Sc6GeS3 (No. 31), (211)-oriented surface
functional: ML-RPBE
RPBE-calculated hydrogen adsorption energy ΔE_H*: -1.15 eV

In6MoO12 (R-3)
functional: ML-r2SCAN, quasi-harmonic to first order
average linear CTE at 300 K (r2SCAN): 9.6 ×10⁻⁶ K⁻¹